# Predictions of a model fitted to DFT for known or invented materials (not first-principles results)

[ML-r2SCAN+rVV10] Cs₇RbMg₄Hg₄F₂₄ [P1]: bulk modulus = 51.6 GPa
[ML-DFT-r2SCAN] Ba3SbF3 [P21/m], (100) surface, from the bulk band edges: ionization energy = 2.48 eV
[ML-r2SCAN+rVV10] Sr6Al2P2O7 [C2/m]: G-modulus = 52 GPa
[ML-DFT-r2SCAN] LaZn₄ on BAs(001): interfacial energy = 0.01 J/m2
[ML-r2SCAN+rVV10] glassy Te₄₄In₂₃Ge₂₁Sn₁₂ (remark: a learned potential made the glass): mass per unit volume = 5.87 g cm⁻³
[ML-DFT-r2SCAN] La5Sn2O12 [C2/m]: G-modulus = 49 GPa
[ML-r2SCAN with HSE06 band edges] Sr3InRhO6 [R-3c], Mn on In's site (remark: further charges may be stable): (+1/0) level relative to the valence band maximum = 1.18 eV
[ML-r2SCAN+rVV10] I41md NbAs(001) on R3c BiFeO3(11-20) (remark: this method failed a lab check): work of separation = 3.71 J/m2
[ML-DFT-r2SCAN] Ba₂AlAg₂RhF₁₂ [C2]: effective mass of holes = 17.4 m0
[an ML model of a dielectric-dependent hybrid + SOC] β-Al₀.₇₅In₀.₅Ga₀.₇₅O₃/β-AlₓIn₁₋ₓGaO₃ (x = 0.75) heterojunction on a (010) β-Al₀.₅In₀.₅GaO₃ substrate (remark: this method failed a lab check): valence band offset of the first layer with respect to the second layer = -0.02 eV
[ML-r2SCAN+rVV10 with HSE06 band edges] Fm-3m HfO2(111) on I41/a SrAu2O4(110): valence band offset of the film with respect to the substrate = -0.61 eV
[ML-DFT-r2SCAN] Nb3Ti2 [I4/mmm], (001) surface: surface energy per unit area = 2.00 J/m2
[ML-DFT-r2SCAN] RhAgAuSn [F-43m]: plasma frequency = 6.78 eV
[ML-r2SCAN+rVV10] BaLaAsS [R3m]: bulk modulus = 55 GPa
[ML-r2SCAN+rVV10] glassy HfO₂-In₂O₃-SnO₂ (25 mol% In₂O₃ and 12.5 mol% SnO₂, balance HfO₂) (remark: a learned potential made the glass): mass per unit volume = 8.16 g cm⁻³
[ML-r2SCAN+rVV10 with HSE06 band edges] Fd-3m Si(111) on P21/m TiS3(001): valence band offset of the film with respect to the substrate = 0.01 eV